Estimates, from a fitted model

# ML-estimated bandgap [electron-volts]; ML-estimated formation enthalpy [eV/atom]; ML-estimated volume modulus [gigapascals]; ML-estimated hardness [GPa]; ML-estimated melting point [kelvin]
GePtS3, 2.0, -0.47, 30.3, 2.30, 1140
Cs2SnCl4Br2, 3.8, -1.7, 10.5, 0.70, 772
Au2Li2CaO4, 1.9, -1.5, 88, 4.39, 1317
Rb0.04Li0.96AlTe2, 3.0, -0.8, 31.3, 1.99, 1087
Ni0.95Mg0.05O, 3.8, -1.3, 191, 6.3, 2125
La0.5Nd1.5Ge2Se7, 1.6, -1.2, 44.4, 2.47, 1224
CsSn0.08Ge0.92Br3, 2.4, -1.3, 14.0, 0.74, 691
Sn4Bi4Te5Se9, 0.39, -0.33, 37.4, 0.86, 893
Cd0.71Cs2Hg5.29S7, 1.7, -0.57, 36.7, 0.90, 982
CuLiK2Se4, 1.4, -0.9, 22.8, 1.16, 797
Fe5CuTbO10 (space group Iba2), 1.7, -2.0, 176, 9.7, 1651
AlGaMgSe4, 3.3, -1.1, 41.2, 3.20, 1284
Ba0.84Sr0.16O, 4.1, -2.9, 77, 3.92, 2073
Ag5PS4Br2, 2.5, -0.33, 35.2, 0.95, 815
Cu3Sb0.94Sn0.06S4, 0.9, -0.31, 71, 2.38, 933
CuGa0.72In0.28Te2, 1.2, -0.35, 47.8, 2.27, 1056
CaGeWCS7, 2.4, -0.66, 24.0, 2.37, 952
InGd4SbS9, 2.1, -1.7, 64, 2.98, 1478
Zn0.01Mn0.99S, 3.3, -1.0, 61, 1.88, 1800
Sr2Ni0.3Zn0.7TeO6, 4.0, -2.3, 136, 7.1, 1764
Hg3Y3ClO11, 3.1, -2.0, 115, 4.48, 1394
Cu3CsBa2S5, 0.8, -1.2, 42.8, 1.67, 1256
ZnAg4W3O12, 2.9, -1.6, 85, 4.47, 1041
Ga0.04Mn0.96S2, 1.9, -0.72, 63, 4.61, 1224
BiGaS3, 1.8, -0.60, 35.9, 1.76, 1051
Rb0.75Cs0.25FeCl4, 2.3, -1.5, 14.0, 0.92, 645
RbCdCClO3, 4.8, -1.7, 48.6, 1.54, 1066
Mg3CeP3, 0.9, -1.1, 61, 4.38, 1667
MnRb2Br6, 2.1, -1.4, 14.6, 0.76, 745
YBi1.56Sb0.44ClO4, 2.2, -2.2, 76, 3.21, 1375
Sr3P1.82B0.18O2.76, 2.1, -2.4, 55, 4.88, 1686
Al0.54Ga0.46As, 2.1, -0.52, 75, 6.1, 1539